Estimated by a model fitted to DFT

Calculations on a film of LaS(100) [Fm3̄m] on Ru₄Si₃(001) [Pnma] with ML-estimated r²SCAN+rVV10 yield a work of separation of 2.5 J/m².

Calculations on a film of TiB(001) [Pnma] on Ni₃Sn₄(001) [C2/m] with ML-estimated r²SCAN+rVV10 yield a work of separation of 3.4 J/m².

Calculations on a film of ZrNi₃(0001) [P6₃/mmc] on Tm(0001) [P6₃/mmc] with ML-estimated r²SCAN+rVV10 yield a work of separation of 3.7 J/m².

With ML-estimated r²SCAN+rVV10, we obtain for a film of ZrGe(001) [Pnma] on ZrW₂(110) [Fd3̄m] a work of separation of 3.2 J/m².

Calculations on La(111) bonded to TiSi(001) with ML-estimated r²SCAN+rVV10 (remark: this method has passed no lab check, and failed one on pairs that react) yield a work of separation of 2.5 J/m².

Calculations on a film of Y₂C(101̄4) [R3̄m] on Ag(110) [Fm3̄m] with ML-estimated r²SCAN+rVV10 yield a work of separation of 1.9 J/m².

With ML-estimated r²SCAN+rVV10, we obtain for Pm-3m HfIr3(100) on P63/mmc Mg(0001) a work of separation of 4.1 J/m².

Calculations on a film of LaGa₂(0001) [P6/mmm] on Rh(110) [Fm3̄m] with ML-estimated r²SCAN+rVV10 yield a work of separation of 4 J/m².

Calculations on a film of Cu₃TaS₄(100) [P4̄3m] on NaInS₂(101̄4) [R3̄m] with ML-estimated r²SCAN+rVV10 yield a work of separation of 0.8 J/m².

Calculations on Co(0001) bonded to MgB-terminated MgB₂(101̄4) with ML-estimated r²SCAN+rVV10 (remark: this method has passed no lab check, and failed one on pairs that react) yield a work of separation of 3.2 J/m².

Calculations on a film of NdS(100) [Fm3̄m] on BaS(100) [Fm3̄m] with ML-estimated r²SCAN+rVV10 (remark: this method failed a lab check: work of separation) yield a work of separation of 0.5 J/m².

With ML-estimated r²SCAN+rVV10, we obtain for a film of Fe₄N(110) [Pm3̄m] on AlSb(110) [F4̄3m] (remark: this method failed a lab check: work of separation) a work of separation of 1.8 J/m².